Neural-network predictions (not calculations):

1. BeCN2 in #122: ML-HSE06 high-frequency dielectric constant 3.44
2. Y2LuV4FeO16 in Imm2: ML-r2SCAN high-frequency dielectric constant 4.63
3. LiInGe2P4 in I-4: ML-r2SCAN electronic contribution to the dielectric constant from r2SCAN 9.7
4. Ti3MgRu2O9 in #194: ML-r2SCAN+U and PBEsol+U high-frequency dielectric constant 9.7
5. Fr2NaTa3B2O12 in P-1: ML-r2SCAN electronic contribution to the dielectric constant from r2SCAN 3.63
6. Ba3CdCuH6Se2O9 in P21/c: ML-HSE06 high-frequency dielectric constant 3.23
7. RbNbOCl4 in #5: ML-r2SCAN electronic contribution to the dielectric constant from r2SCAN 3.27
8. TlIn2GaSe4 in #23: ML-HSE06 high-frequency dielectric constant 9.4